{"compound": "RhTa8(2-1-13)", "space_group": "R-3, no. 148", "method": "ML-DFT (r2SCAN)", "work function [eV]": 4.68}
{"compound": "NiCo2P(021)", "space_group": "Pnma, no. 62", "method": "ML-DFT (r2SCAN)", "work function [eV]": 4.67}
{"compound": "YTe2(0001)", "space_group": "P-3m1, no. 164", "method": "ML-rev-vdW-DF2", "work function [eV]": 6.17}
{"compound": "Cu2Ru2Al(001)", "space_group": "I4/mmm, no. 139", "method": "ML-DFT (r2SCAN)", "work function [eV]": 4.31}
{"compound": "Hf5Bi2Sb4(0001)", "space_group": "P-3m1, no. 164", "method": "ML-r2SCAN+rVV10", "work function [eV]": 4.39}
{"compound": "Na2Rb(0001)", "space_group": "P-6m2, no. 187", "method": "ML-DFT (r2SCAN)", "work function [eV]": 2.24}
{"compound": "In6Y11Ge4(001)", "space_group": "I4/mmm, no. 139", "method": "ML-DFT (r2SCAN)", "work function [eV]": 3.67}
{"compound": "AgSc2Te(101)", "space_group": "Cmcm, no. 63", "method": "ML-DFT (r2SCAN)", "work function [eV]": 3.51}
{"compound": "InFe5La(111)", "space_group": "Pnma, no. 62", "method": "ML-DFT (r2SCAN)", "work function [eV]": 3.36}
{"compound": "AgInSn", "space_group": "Ima2", "system": "(210) surface", "method": "ML-DFT (PBEsol)", "work function [eV]": 4.21}
{"compound": "CoFe13CrLiGe4(1-10)", "space_group": "P-1, no. 2", "method": "ML-DFT (r2SCAN)", "work function [eV]": 4.12}
{"compound": "Ac2CuS", "space_group": "Cmcm", "system": "(101) surface", "method": "ML-r2SCAN+rVV10", "work function [eV]": 2.56}
{"compound": "Cu2ScSr(001)", "space_group": "P4/mmm, no. 123", "method": "ML-DFT (r2SCAN)", "work function [eV]": 2.47}
{"compound": "MoV(211)", "space_group": "Fd-3m, no. 227", "method": "ML-DFT (r2SCAN)", "work function [eV]": 3.99}
{"compound": "AcGa2Al", "space_group": "P4/mmm", "system": "(201) surface", "method": "ML-DFT (r2SCAN)", "work function [eV]": 3.27}
{"compound": "La6Sb5(100)", "space_group": "C2/m, no. 12", "method": "ML-DFT (r2SCAN)", "work function [eV]": 3.27}
{"compound": "Zr3Nd2N3(104)", "space_group": "P4/mmm, no. 123", "method": "ML-DFT (r2SCAN)", "work function [eV]": 2.87}
{"compound": "MgCo4Ge(111)", "space_group": "P4/nmm, no. 129", "method": "ML-DFT (r2SCAN)", "work function [eV]": 4.18}
{"compound": "Mn5Si3(10-10)", "space_group": "P63/mcm, no. 193", "method": "ML-DFT (PBEsol)", "work function [eV]": 4.94}
{"compound": "Co8Si", "space_group": "C2/m", "system": "(40-3) surface", "method": "ML-DFT (PBEsol)", "work function [eV]": 5.13}
{"compound": "Hf2Ir3Si", "space_group": "P63/mmc", "system": "(10-11) surface", "method": "ML-DFT (r2SCAN)", "work function [eV]": 3.92}
{"compound": "La4Si(121)", "space_group": "I4/m, no. 87", "method": "ML-DFT (r2SCAN)", "work function [eV]": 2.92}
{"compound": "SrCa2Mg6Au9", "space_group": "I-4", "system": "(102) surface", "method": "ML-DFT (r2SCAN)", "work function [eV]": 3.41}
{"compound": "TaSc4C5(010)", "space_group": "Immm, no. 71", "method": "ML-DFT (r2SCAN)", "work function [eV]": 3.91}